PbGe₂O₄ (No. 135) by ML-r2SCAN meta-GGA → highest polar LO phonon frequency 690 cm⁻¹
CuZrAs₂ (No. 35) by ML-r2SCAN meta-GGA → elastic modulus c66 58.4 GPa
Al₃AuLa₃ (No. 12) by ML-r2SCAN meta-GGA → electronic density of states at the Fermi level N(E_F) 0.70 per eV per atom
ZnAuRhTi (No. 99) by ML-r2SCAN meta-GGA → reflectivity at the dip 45.7 %